Estimates, from a fitted model

Columns: ML-estimated band gap [electron volts]; ML-estimated volume per atom [Å³]
Sn0.33Ge0.67Bi2Te4: 0.20 32
indium gallium arsenide (In0.35Ga0.65As): 0.96 24
Sm2Sn2S7: 1.55 22
Yb0.75Tc0.25H6C4S4 (C2/m): 1.89 14.5
cesium sodium indium phosphide (Cs2Na4InP3): 1.23 29
RbNb3(TiO6)2: 3.19 14.0
BAgO2: 3.00 11.8
In0.8Ga0.2Sb0.8P0.2: 0.38 31
Pr0.6Nd1.4HfS5: 1.50 22
Mg0.21Fe0.79GeN2: 2.16 11.6
chromium vanadium selenide (CrV4Se8): 0.23 19.0
Pb3Ce2(PS4)4: 2.25 24
AsO2.8F0.2: 4.43 12.9
K2V2CdBr2O6: 2.60 19.4
LiHgAs3S6: 2.05 22
barium calcium manganese oxide (Ba0.9Ca0.1MnO3): 2.33 13.0
CdSe0.83S0.17: 1.77 27
Sr2Ni0.51Zn0.49TeO6: 3.81 12.5
Zn2Ge2As3Sb (C2): 0.84 24
NaBa4Sb3S12: 2.06 27
titanium zirconium sulfide (Ti0.96Zr0.04S2): 0.79 19.3
DyAsSe4: 1.41 26
Na8CeO6: 3.31 14.2
VCCl: 1.61 15.3
samarium barium indium oxide (SmBa2InO5): 3.78 17.5
Cr(CuSe)3: 0.66 18.4
beryllium zinc selenide (Be0.3Zn0.7Se) (F-43m): 3.34 21
europium lanthanum tin oxide (EuLaSn2O7) (Fd-3m): 3.26 13.4
lithium praseodymium oxide (LiPrO2): 4.83 12.9
Ag0.4Na2.6MoO4F: 3.67 14.0
GdAlTe3: 1.25 32
NiGe2(SN)2: 1.78 15.6